Approximate values from a learned model for possibly hypothetical materials (not simulated directly)

[ML-r2SCAN+U] Er₂Fe₆La₇O₂₄Pr [P1̄] (remark: without LO-TO splitting): highest Γ-point phonon frequency = 673 cm-1
[ML-r2SCAN] Na2Si2O5 [Cmme] (remark: without LO-TO splitting): highest Γ-point phonon frequency = 1160 cm-1
[ML-r2SCAN+rVV10] Rb3MgCl5 [I4/mcm] (remark: without LO-TO splitting): highest Γ-point phonon frequency = 407 cm-1
[ML-r2SCAN] Cu₂GeSTe₂ [Cmc2₁] (remark: without LO-TO splitting): highest Γ-point phonon frequency = 303 cm-1
[ML-r2SCAN+rVV10] CCs3PbO4S [P21/c] (remark: without LO-TO splitting): highest Γ-point phonon frequency = 1738 cm-1
[ML-r2SCAN] half-Heusler PtSnZr (remark: without LO-TO splitting): highest Γ-point phonon frequency = 194 cm-1
[ML-r2SCAN] SrZnAsF [P4/nmm] (remark: without LO-TO splitting): highest Γ-point phonon frequency = 291 cm-1
[ML-r2SCAN+rVV10] ordered K₀.₅Na₁.₅BaO₂ [Pmm2] (remark: without LO-TO splitting): highest Γ-point phonon frequency = 411 cm-1
[ML-r2SCAN] FSe₂Sr₂ [C2/c] (remark: without LO-TO splitting): highest Γ-point phonon frequency = 276 cm-1
[ML-r2SCAN] AgInO₃SSn [P4₁22] (remark: without LO-TO splitting): highest Γ-point phonon frequency = 642 cm-1
[ML-r2SCAN+U] CoRh3O6 [R3] (remark: without LO-TO splitting): highest Γ-point phonon frequency = 643 cm-1
[ML-r2SCAN+rVV10] Cu₄Mg₃Rb₂Se₆ [P1̄] (remark: without LO-TO splitting): highest Γ-point phonon frequency = 329 cm-1
[ML-HSE06] S₂Zn [P4̄2₁m] (remark: without LO-TO splitting): highest Γ-point phonon frequency = 496 cm-1
[ML-r2SCANh] O₄PbS₂ [Fd3̄m] (remark: without LO-TO splitting): highest Γ-point phonon frequency = 1068 cm-1
[ML-r2SCAN+rVV10] HfNbSe₄ [P3m1] (remark: without LO-TO splitting): highest Γ-point phonon frequency = 273 cm-1
[ML-r2SCAN+U] Al₄Bi₄Ca₇O₇ [C2/c] (remark: without LO-TO splitting): highest Γ-point phonon frequency = 760 cm-1
[ML-r2SCAN] Bi₄H₂OSr₈ [I4/mmm] (remark: without LO-TO splitting): highest Γ-point phonon frequency = 953 cm-1
[ML-r2SCAN] CdCu₂S₂Se₂Si [Fmm2] (remark: without LO-TO splitting): highest Γ-point phonon frequency = 469 cm-1
[ML-r2SCAN+rVV10] Ca₅F₈I₁₂Li₅Na₅ [P3̄m1] (remark: without LO-TO splitting): highest Γ-point phonon frequency = 513 cm-1
[ML-r2SCAN+rVV10] Sb₄TeTl₂ [R3̄m] (remark: without LO-TO splitting): highest Γ-point phonon frequency = 153 cm-1
[ML-r2SCAN] Fr₂H₄Ni [I4/mmm] (remark: without LO-TO splitting): highest Γ-point phonon frequency = 1663 cm-1
[ML-PBEsol+U] CrF₆Sr [R3̄] (remark: without LO-TO splitting): highest Γ-point phonon frequency = 620 cm-1
[ML-PBEsol+U] LiMn₂O₄ [P4̄m2] (remark: without LO-TO splitting): highest Γ-point phonon frequency = 680 cm-1
[ML-r2SCAN] As₆LaPb₂ [Immm] (remark: without LO-TO splitting): highest Γ-point phonon frequency = 224 cm-1
[ML-r2SCAN] ordered MgTi₀.₅Zr₀.₅N₂ [P2/m] (remark: without LO-TO splitting): highest Γ-point phonon frequency = 683 cm-1
[ML-r2SCAN] Au₃F₈ [P2₁/c] (remark: without LO-TO splitting): highest Γ-point phonon frequency = 610 cm-1
[ML-r2SCAN] GaIn3O6 [Pc] (remark: without LO-TO splitting): highest Γ-point phonon frequency = 660 cm-1
[ML-r2SCAN] NaNdTi2O6 [Pmc21] (remark: without LO-TO splitting): highest Γ-point phonon frequency = 826 cm-1
[ML-r2SCAN] AgMo₄Zr₂ [Fd3̄m] (remark: without LO-TO splitting): highest Γ-point phonon frequency = 287 cm-1
[ML-r2SCAN] Ge₂Se₃Sn₄Te₃ [R3] (remark: without LO-TO splitting): highest Γ-point phonon frequency = 163 cm-1
[ML-r2SCAN] CaGe₂O₇Ti [C2] (remark: without LO-TO splitting): highest Γ-point phonon frequency = 891 cm-1
[ML-r2SCAN+U] AlMnO₈W₂ [P1̄] (remark: without LO-TO splitting): highest Γ-point phonon frequency = 874 cm-1